Properties predicted by machine learning for materials that may not exist (not simulated directly)

At the ML-r²SCAN level, TlAl3Se5(010) surface [C2/m] (from the bulk band edges) shows an ionization energy of 6.20 eV.
At the ML-HSE level, the (101) surface of CaAgSeF [P4/nmm] (from the bulk band edges) shows an ionization energy of 5.10 eV.
At the ML-HSE level, the (10-2) surface of C15H9ClO [P21] (from the bulk band edges) shows an ionization energy of 5.80 eV.
At the ML-HSE level, the (10-14) surface of TlFeO3 [R3m] (from the bulk band edges) shows an ionization energy of 6.91 eV.